Rough figures, taken from calculations and perturbed at random.

This section concerns Se_As at the Al0.25Ga0.75As/GaAs(001) interface (1.56×10¹⁴/cm²), whose segregation energy (from the interior of Al0.25Ga0.75As) in approximate DFT (r2SCAN) is 0.0 eV.
Within the approximate DFT (r2SCAN) approximation, the lowest energy found relative to the nearest pair (charge 0, 3.69 Å apart) for the Al(Si)-F(O) complex in sinoite (N2OSi2) takes the value 0.76 eV.
The approximate HSE06 + spin-orbit coupling result for the electron barrier from the first layer into the second of GaAs0.125Sb0.875/Al0.1875Ga0.8125Sb on GaSb(001) is 0.18 eV.
Based on approximate r2SCAN+rVV10 with HSE06 band edges, the conduction offset (film less substrate) for the cubic SrZrO3 (100)/MgO (100) heterojunction is estimated at -1.5 eV.
The approximate hybrid DFT (HSE06) prediction for the binding energy (positive if they attract) (between neutral defects) of the Sc(Zr)-Va(O) complex in m-O2Zr is about 3.9 eV.
[approximate DFT (r2SCAN)] The metastable transition level above valence band (+3/+2) for F on O's site next to a vacancy of O in α-quartz GeO2 (P3121) (remark: F_O–v_O(+3) may not be converged) is about 2.19 eV.
Approximate hybrid DFT (HSE06) puts the migration barrier (in all three dimensions) for C migration by the interstitial mechanism in Ge (Fd-3m, diamond-cubic, charge 0, unpaired electrons: 2) at about 0.31 eV.
For the Si(La)-O(i) complex in hexagonal La2O3 (P-3m1, No. 164) (remark: the host may rearrange around O_i(+2)), the binding energy (positive if they attract) (Si_La(+1) + O_i(+2) → Si_La–O_i(+3)) at the approximate hybrid DFT (HSE06) level of theory is -0.13 eV.
